Estimated by a model fitted to DFT

ML-r2SCAN+rVV10 gives R-3m RbLaS2(10-14) on R-3m RbSmSe2(10-14) a work of separation of 0.91 J/m². ML-r2SCAN+rVV10 gives a Ge2Sb2Te5(0001)/Si2N2O(010) stack a work of separation of 0.4 J/m². ML-r2SCAN+rVV10 predicts that Pnnm CaBr2(100) on C2/m ZnV2O6(10-1) has a work of separation of 0.39 J/m². ML-r2SCAN+rVV10 gives Fm-3m DyH2(110) on P-3m1 MgI2(0001) (remark: this method failed a lab check: work of separation) a work of separation of 0.24 J/m². ML-r2SCAN+rVV10 gives Cd(0001) on N-ended Ti3AlN(001) (antiperovskite structure) (remark: this method has passed no lab check, and failed one on pairs that react) a work of separation of 1.47 J/m². ML-r2SCAN+rVV10 predicts that a LiRhO2(10-14)/hexagonal BN(0001) stack has a work of separation of 0.69 J/m². ML-r2SCAN+rVV10 gives P4/mmm Ba2Nb5O9(001) on Fm-3m TbTe(100) a work of separation of 1.85 J/m². ML-r2SCAN+rVV10 predicts that a TiS2(0001)/InAs(110) stack has a work of separation of 0.36 J/m². ML-r2SCAN+rVV10 predicts that a rhombohedral Ga2O3(01-12)/Sr3BiN(110) stack has a work of separation of 1.59 J/m². ML-r2SCAN+rVV10 gives a CoGa3(100)/NiSi(111) stack a work of separation of 2.79 J/m². ML-r2SCAN+rVV10 gives a TaP(001)/InGaP2(100) [zincblende (110)] stack (remark: this method failed a lab check: work of separation) a work of separation of 3.18 J/m². ML-r2SCAN+rVV10 predicts that P6/mmm TiB2(10-11) on R-3c InF3(10-14) (remark: this method failed a lab check: work of separation) has a work of separation of 1.83 J/m². ML-r2SCAN+rVV10 predicts that Im-3m Fe(110) on Fm-3m Na2Se(111) (remark: this method failed a lab check: work of separation) has a work of separation of 0.43 J/m². ML-r2SCAN+rVV10 predicts that a PtSn(10-11)/BaNb4O6(001) stack has a work of separation of 1.38 J/m². ML-r2SCAN+rVV10 gives a LiGa(110)/La2Hf2O7(110) stack (remark: this method failed a lab check: work of separation) a work of separation of 0.8 J/m². ML-r2SCAN+rVV10 predicts that a TiGe2(010)/cubic GeTe(100) stack (remark: this method failed a lab check: work of separation) has a work of separation of 0.96 J/m². ML-r2SCAN+rVV10 predicts that a FeCo(110)/AgBr(100) stack (remark: this method failed a lab check: work of separation) has a work of separation of 1.28 J/m². ML-r2SCAN+rVV10 gives P42/n Zr3Si(100) on Pnma Ba3GeO(010) (remark: this method failed a lab check: work of separation) a work of separation of 1.44 J/m². ML-r2SCAN+rVV10 predicts that Fm-3m Ac(100) on F-43m SiGe(110) (remark: this method failed a lab check: work of separation) has a work of separation of 2.35 J/m². ML-r2SCAN+rVV10 gives Fm-3m Cu(110) on Im-3m Fe(111) a work of separation of 4.02 J/m². ML-r2SCAN+rVV10 gives C2/m CuAl(001) on P21/c NdS2(100) (remark: this method failed a lab check: work of separation) a work of separation of 1.42 J/m². ML-r2SCAN+rVV10 gives the Ta2B(101) (CuAl2 type)/RuAl(110) interface (remark: this method has passed no lab check, and failed one on pairs that react) a work of separation of 4.43 J/m². ML-r2SCAN+rVV10 predicts that a Cu3Ge(001)/Ir3Si(001) stack has a work of separation of 3.95 J/m². ML-r2SCAN+rVV10 gives a Ta2B(001)/Nb3Ge(100) stack a work of separation of 4.56 J/m².